Rough figures, taken from calculations and perturbed at random

| Compound | Space group | Case | Method | E$_{bind}$ (positive = bound) for F$_{\mathrm{O}}$[+] + N$_{\mathrm{O}}$[+] -> (F$_{\mathrm{O}}$–N$_{\mathrm{O}}$)[2+] [eV] |
|---|---|---|---|---|
| theta-Al$_2$O$_3$ | C2/m | nearest-neighbor F$_{\mathrm{O}}$–N$_{\mathrm{O}}$ pair | approximate HSE06 | -0.37 |